| crystal | functional | remark | result |
|---|---|---|---|
| CdS₁₋ₓSeₓ (x = 0.1875)/In₀.₆₂₅Al₀.₃₇₅As₀.₈₇₅P₀.₁₂₅ heterostructure, pseudomorphic on InP(001) | ML-HSE06 with spin–orbit coupling | this method failed a lab check | valence-band offset (CdS₀.₈₁₂₅Se₀.₁₈₇₅ minus In₀.₆₂₅Al₀.₃₇₅As₀.₈₇₅P₀.₁₂₅) -1.02 eV |
| In0.25Al0.125Ga0.625As/GaAs on GaAs(001) | ML-HSE06 with spin–orbit coupling | this method failed a lab check | valence-band offset (In₀.₂₅Al₀.₁₂₅Ga₀.₆₂₅As minus GaAs) 0.03 eV |